Machine-learning estimates, not calculations

{"formula": "beta-Si3N4", "sg": "P63/m", "case": "Ge_Si substitutional defect immediately neighbouring Sn substituting for Si", "xc": "estimated HSE06", "pair binding energy at total charge 0 [eV]": -0.09}
{"formula": "sapphire (Al2O3)", "case": "complex of Li at an Al site and interstitial Mn", "xc": "ML-HSE06", "reaction energy gain for Li_Al(-2) + Mn_i(+3) → Li_Al–Mn_i(+1) [eV]": 3.6}
{"formula": "garnet Y3Al5O12", "case": "C in interstitial configuration with charge 0", "xc": "ML-predicted HSE06", "migration barrier [eV]": 1.42}
{"formula": "wurtzite AlN", "case": "Ni interstitial as a nearest neighbour of the N interstitial", "xc": "estimated HSE06", "remark": "shallow levels aren't counted", "0/-1 thermodynamic level (from VBM) [eV]": 3.13}
{"formula": "quartz-type GeO2", "case": "substitutional Nb on the Ge sublattice next to a H atom at an interstitial site", "xc": "ML-estimated HSE06", "binding energy (positive if they attract) (Nb_Ge(+1) + H_i(-1) → Nb_Ge–H_i(0)) [eV]": 2.06}
{"formula": "alpha-quartz SiO2", "case": "Al on Si's site next to N on O's site", "xc": "surrogate HSE06", "binding energy (positive if they attract) (Al_Si(+1) + N_O(+1) + h⁺ → Al_Si–N_O(+3)) [eV]": 3.19}
{"formula": "ZnTe", "sg": "F-43m", "case": "S migration by the interstitial mechanism, zinc-blende, charge +2", "xc": "estimated r2SCAN", "energy barrier for diffusion (excluding formation) [eV]": 0.68}
{"formula": "zinc-blende GaAs", "case": "Ag on Ga's site next to interstitial As", "xc": "ML-HSE06", "binding energy (positive if they attract) (Ag_Ga(-1) + As_i(+1) → Ag_Ga–As_i(0)) [eV]": 1.22}
{"formula": "Ge", "sg": "Fd-3m", "case": "Ru migration by the interstitial mechanism, diamond-cubic, charge +2", "xc": "ML-r2SCAN", "activation energy for migration [eV]": 0.85}
{"formula": "Cu2O", "sg": "Pn-3m", "case": "nearest-neighbour pair of a single Fe atom replacing Cu and substitutional Y on the Cu site", "xc": "surrogate HSE06", "remark": "shallow levels aren't counted", "E(+1/0) − E_VBM [eV]": 1.65}
{"formula": "zinc-blende SiGe", "case": "complex of substitutional arsenic on the germanium sublattice and niobium substituting for germanium, an ordered alloy", "xc": "ML-predicted HSE06", "remark": "shallow levels aren't counted", "transition level above valence band (+2/+1) [eV]": 0.46}
{"formula": "cubic Y2O3", "sg": "Ia-3", "case": "Ti on Y's site next to interstitial F", "xc": "surrogate HSE06", "association energy for Ti_Y(-1) + F_i(-1) → Ti_Y–F_i(-2) [eV]": -0.01}
{"formula": "In0.5Ga0.5As, with In and Ga in alternate (001) planes (the real alloy is mostly random)", "case": "one Be atom in place of a host In atom and one Ba atom in place of a host Ga atom side by side", "xc": "surrogate HSE06", "binding energy for Ba_Ga(0) + Be_In(-1) → Ba_Ga–Be_In(-1) [eV]": 0.66}
{"formula": "rutile TiO2", "case": "vacancy-assisted Br on O sites (with V_O) with charge +3", "xc": "surrogate r2SCAN", "kinetic barrier to long-range diffusion [eV]": 1.73}
{"formula": "wurtzite GaN", "case": "Ca on Ga's site next to Nb on Ga's site", "xc": "surrogate HSE06", "charge-conserving binding energy for Ca_Ga(-1) + Nb_Ga(+1) → Ca_Ga–Nb_Ga(0) [eV]": 0.72}
{"formula": "4H-SiC", "sg": "P63mc", "case": "Bi on C's site next to interstitial C", "xc": "ML-predicted HSE06", "charge-neutral pair binding energy [eV]": 1.44}
{"formula": "monoclinic HfO2", "case": "Li at an interstitial site adjacent to Nb substituting for Hf", "xc": "ML-predicted HSE06", "neutral-state association energy [eV]": 1.45}
{"formula": "BeO", "case": "Fe atom at an interstitial site in charge state +2, wurtzite", "xc": "estimated HSE06", "migration energy [eV]": 1.33}
{"formula": "bixbyite In2O3", "case": "nitrogen atom at an interstitial site beside zirconium replacing an indium atom", "xc": "surrogate HSE06", "neutral complex dissociation energy [eV]": 1.36}
{"formula": "InP", "sg": "F-43m", "case": "Al migration by the interstitial mechanism, zinc-blende, charge +1", "xc": "ML-predicted r2SCAN", "hopping barrier for long-range diffusion [eV]": 1.28}
{"formula": "zinc-blende CdTe", "case": "nearest-neighbor pair of Mg in place of one Cd atom and substitutional In on the Cd sublattice", "xc": "surrogate HSE06", "pair binding energy at total charge +1 [eV]": 0.04}
{"formula": "β-Ga2O3", "case": "first-neighbour pair formed by the Zn-on-Ga substitution and Mn occupying one Ga site", "xc": "estimated HSE06", "binding energy of the complex formed via Mn_Ga(+2) + Zn_Ga(+1) → Mn_Ga–Zn_Ga(+3) [eV]": -0.29}
{"formula": "orthorhombic YF3", "case": "diffusing Co interstitials in the 0 charge state", "xc": "ML-r2SCAN", "activation energy for migration [eV]": 0.8}
{"formula": "CaF2", "sg": "Fm-3m", "case": "vacant Ca site paired with substitutional N on the F site at nearest-neighbour distance", "xc": "ML-HSE06", "binding energy (positive if they attract) (between neutral defects) [eV]": 5.45}
{"formula": "romarchite (SnO)", "case": "N on O's site next to interstitial H", "xc": "surrogate HSE06", "binding energy in the neutral charge state [eV]": 1.61}
{"formula": "diamond cubic Si", "sg": "Fd-3m", "case": "vacancy on the Si sublattice in the first coordination shell of interstitial Fe", "xc": "ML-HSE06", "binding energy for v_Si(-1) + Fe_i(+1) → v_Si–Fe_i(0) [eV]": 2.1}
{"formula": "rutile SnO2", "case": "Ta substituting for Sn in the first coordination shell of one Cr atom in an interstitial position", "xc": "estimated HSE06", "energy lowering upon pairing, Ta_Sn(+1) + Cr_i(+2) → Ta_Sn–Cr_i(+3) [eV]": -0.54}
{"formula": "HfZrO4", "sg": "Pc", "case": "one Na atom in an interstitial position as a nearest neighbour of Na on the Hf sublattice, an ordered alloy", "xc": "surrogate HSE06", "fixed-charge binding energy (q = 0) [eV]": 0.65}
{"formula": "zinc-blende GaP", "case": "C on P's site next to Ti on Ga's site", "xc": "surrogate HSE06", "remark": "shallow levels aren't counted", "(0/-1) level measured from the valence band maximum [eV]": 1.48}
{"formula": "LiTaO3", "sg": "R3c", "case": "H interstitial, q = -1, rhombohedral", "xc": "ML-estimated r2SCAN", "migration energy [eV]": 0.72}
{"formula": "B1 MgO", "case": "first-neighbour pair formed by Ag occupying one Mg site and Sc substituting for Mg", "xc": "ML-HSE06", "remark": "shallow levels aren't counted", "transition level above valence band (+2/+1) [eV]": 0.37}
{"formula": "rhombohedral LaAlO3", "case": "Ca replacing an Al atom paired with substitutional Fe on the La sublattice", "xc": "surrogate HSE06", "pair binding energy (Ca_Al(0) + Fe_La(+1) → Ca_Al–Fe_La(+1)) [eV]": 1.03}